Estimated by a model fitted to DFT

surrogate HSE06 predicts that the nearest-neighbour pair of As occupying one O site and Si at a site normally held by In in bixbyite In2O3 has a reaction energy gain for As_O(+1) + Si_In(+1) → As_O–Si_In(+2) of 1.13 eV.
ML-estimated HSE06 predicts that a single Be atom replacing Al as a nearest neighbour of the F-on-O substitution in α-Al2O3 has a binding energy of the +2 complex of 0.06 eV.
ML-predicted HSE06 predicts that the nearest-neighbour pair of O at a site normally held by C and the Co_i defect in cubic diamond (C) has a complex binding energy, O_C(0) + Co_i(0) → O_C–Co_i(0) of 3.8 eV.
estimated HSE06 gives a nearest-neighbor pair of an extra, interstitial Y atom and Zn substituting for Y in bixbyite Y2O3 a reaction energy gain for Zn_Y(-1) + Y_i(+3) → Zn_Y–Y_i(+2) of 2.14 eV.
surrogate HSE06 predicts that a missing oxygen atom next to a lithium interstitial in monoclinic HfO2 has a binding energy of the +1 complex of 0.69 eV.
ML-predicted HSE06 predicts that a single Al atom replacing Zr with B at a site normally held by Zr as its nearest neighbour in monoclinic ZrO2 has a defect-pair binding energy for Al_Zr(-1) + B_Zr(-1) → Al_Zr–B_Zr(-2) of 0.33 eV.
surrogate HSE06 gives a complex of Y substituting for Ga and one Sn atom in place of a host Ga atom at nearest-neighbour separation in wurtzite GaN (P63mc) a binding energy of the complex formed via Sn_Ga(+1) + Y_Ga(0) → Sn_Ga–Y_Ga(+1) of -0.03 eV.
ML-HSE06 predicts that P on Si's site next to interstitial Ni in zircon-type ZrSiO4 has a binding energy (positive if they attract) (P_Si(-3) + Ni_i(0) → P_Si–Ni_i(-3)) of 1.43 eV.
ML-predicted HSE06 gives the Zn_Ge-F_i complex in argutite (GeO2) a complex binding energy, Zn_Ge(-1) + F_i(0) → Zn_Ge–F_i(-1) of 1.06 eV.
ML-estimated HSE06 gives Ba in place of one Ga atom paired with Se in place of one As atom in cubic GaAs a complex binding energy, Ba_Ga(-1) + Se_As(+1) → Ba_Ga–Se_As(0) of 0.71 eV.
surrogate HSE06 predicts that Y on Cd's site next to interstitial K in zinc-blende CdTe has a binding energy (positive if they attract) (Fermi level at the valence band's top) of -0.26 eV.
ML-predicted HSE06 gives the S_Ge-O_i pair in germanium a binding energy (positive if they attract) (Fermi level at the valence band's top) of 0.46 eV.
ML-predicted HSE06 gives the Co interstitial with substitutional Mo on the Ga site as its nearest neighbour in In0.5Ga0.5As, with In and Ga in alternate (001) planes (the real alloy is mostly random) a binding energy associated with Mo_Ga(+1) + Co_i(+1) → Mo_Ga–Co_i(+2) of -0.15 eV.
estimated HSE06 predicts that the H interstitial and the Sb-on-Si substitution on neighbouring sites in SiGe, ordered as zinc blende (the real alloy is random) has a binding energy for E_F pinned at the conduction band's bottom of 0.55 eV.
ML-estimated HSE06 predicts that a complex of one Y atom in place of a host B atom and one C atom in an interstitial position at nearest-neighbour separation in zinc-blende BAs has an energy released by the reaction Y_B(0) + C_i(0) → Y_B–C_i(0) of 0.46 eV.
ML-HSE06 gives the Cl_O-Mn_Ti pair in rutile TiO2 (P42/mnm) a binding energy of the complex formed via Cl_O(+1) + Mn_Ti(0) → Cl_O–Mn_Ti(+1) of 0.07 eV.